A fitted model's guesses for known or invented materials (not first-principles results):

compound & symmetry & functional & remark & result \\
\hline
ZnO(000$\bar{1}$) contacted by Ta$_{5}$B$_{6}$ & - & ML-r2SCAN with HSE06 band edges & this method failed a lab check & n-type Schottky barrier height 0.07 eV \\
monoclinic La$_{2}$AlSn(100) & No. 11 & ML-r2SCAN & - & surface formation energy 0.73 J/m^2 \\
LaSeF(0001) (P6$_{3}$/mmc)/LaOF(001) (P4/nmm) interface & - & ML-r2SCAN+rVV10 with HSE06 band edges & - & valence band step from the substrate to the film 1.57 eV \\
Bi(0001)/Ni$_{2}$Si(210) stack & - & ML-r2SCAN+rVV10 & this method failed a lab check & separation work 1.23 J/m^2 \\
BP(111)B (F$\bar{4}$3m)/Ca$_{3}$Ti$_{2}$O$_{7}$(110) (Cmc2$_{1}$) stack & - & ML-r2SCAN+rVV10 & this method failed a lab check & ideal work of separation (W$_{sep}$) 1.70 J/m^2 \\
monoclinic Zn$_{2}$FeCu$_{4}$Ni$_{3}$ & No. 4 & ML-r2SCAN & - & predicted VBM–CBM gap 0.00 eV \\
cubic NiMn$_{2}$Te$_{4}$ & No. 227 & ML-r2SCAN & - & bare plasma frequency ω$_{pl}$ 3.05 eV \\
cubic Mg$_{2}$Zr$_{3}$O$_{8}$(210) & No. 212 & ML-r2SCAN & - & surface formation energy 1.30 J/m^2 \\